Surrogate-model predictions

surrogate HSE06 predicts that F on O's site next to Na on Hf's site in monoclinic HfO2 has a binding energy (positive if they attract) (F_O(+1) + Na_Hf(-1) → F_O–Na_Hf(0)) of 0.98 eV. estimated HSE06 predicts that the first-neighbour pair formed by the O monovacancy and an interstitial Cu atom in α-quartz SiO2 has a binding energy (positive if they attract) (between neutral defects) of 1.78 eV. surrogate HSE06 predicts that Si on C's site next to Y on C's site in 4H-SiC (P63mc) has a binding energy, neutral complex from neutral partners of 0.47 eV. ML-estimated HSE06 gives the +1 state of interstitial As in Y2O3 (Ia-3) (bixbyite) a hopping barrier for long-range diffusion of 1.25 eV. surrogate HSE06 predicts that the Cl_O-Hf_Al complex in θ-Al2O3 (C2/m) has a pair binding energy for a Fermi level at mid-gap of -0.65 eV. surrogate HSE06 predicts that a single Cl interstitial as a nearest neighbour of a single Y atom replacing Si in silicon has a binding energy (positive if they attract) (Y_Si(+1) + Cl_i(+1) → Y_Si–Cl_i(+2)) of 0.87 eV. surrogate HSE06 gives Ca on Al's site next to Cl on N's site in w-AlN an energy gain upon Ca_Al(-1) + Cl_N(+2) → Ca_Al–Cl_N(+1) of 1.46 eV. surrogate HSE06 gives a complex of Ti occupying one Zr site and Re on the Zr sublattice at nearest-neighbour separation in monoclinic ZrO2 a neutral-state association energy of 0.26 eV.